Values estimated by a neural network for possibly hypothetical materials (not first-principles results)

Task: estimate the ML-r2SCAN+rVV10 with HSE06 band edges result for F-43m GaSb(110) grown on Pnma Sb2S3(100).
Answer: valence band offset ΔEv (positive if lower in Sb2S3) 1.4 eV

Q: What does ML-r2SCAN+rVV10 with HSE06 band edges give for Fm-3m CaS(100) grown on C2/m SrBi2O4(100)?
A: The valence band offset ΔEv (positive if lower in SrBi2O4) is 0.7 eV.